Machine-learning estimates, not calculations

* GeO2 in P3121, C migration by the interstitial mechanism, α-quartz, charge +4: estimated r2SCAN migration barrier 1.2 eV
* HfO2 in Pca21, Au(i), q = +1, polar orthorhombic: ML-estimated HSE06 energy barrier for diffusion (excluding formation) 1.32 eV
* zinc-blende CdTe, S_Te–V_Te pair in charge state +2: ML-estimated HSE06 migration energy 1.16 eV
* ZrO2 in P42/nmc, interstitial Au [-1], tetragonal: ML-estimated r2SCAN diffusion barrier 1.32 eV
* bulk 2H-MoS2, Ta(i) carrying total charge 0: ML-r2SCAN migration barrier 1.49 eV
* SnO2, -3 state of Re on the Sn site paired with a Sn vacancy, rutile: ML-r2SCAN diffusion barrier 3.74 eV
* SiC in P63mc, hafnium migration by the interstitial mechanism, 4H, charge +1: ML-r2SCAN diffusion barrier 2.13 eV
* ZnO, interstitial N atoms in the 0 charge state, wurtzite: ML-HSE06 kinetic barrier to long-range diffusion 1.89 eV
* HfSiO4 in I41/amd, S migration by the vacancy mechanism, zircon-type, on O's site, paired with a vacancy of O, charge +1: ML-predicted HSE06 kinetic barrier to long-range diffusion 3.62 eV
* ZnTe in F-43m, I on Te moving with a neighbouring V_Te carrying total charge +1, zinc-blende: ML-r2SCAN hopping barrier for long-range diffusion 1.99 eV
* ZnS in F-43m, Zr_Zn-V_Zn pair carrying total charge 0, zinc-blende: estimated r2SCAN long-range migration barrier 1.55 eV
* SiGe in F-43m, selenium migration by the interstitial mechanism, ordered zinc-blende, charge 0: ML-r2SCAN long-range migration barrier 1.49 eV
* ZrSiO4 in I41/amd, C migration by the vacancy mechanism, zircon-type, on O's site, paired with a vacancy of O, charge 0: ML-estimated r2SCAN energy barrier for diffusion (excluding formation) 2.26 eV
* rock-salt MgO, interstitial Cl atom [-1]: ML-estimated HSE06 diffusion barrier 1.03 eV
* fluorite-type CoSi2, substitutional O on the Si sublattice diffusing with a Si vacancy: estimated r2SCAN kinetic barrier to long-range diffusion 1.88 eV
* bcc Nb, Cr on the Nb site paired with a Nb vacancy: ML-predicted r2SCAN migration energy 1.04 eV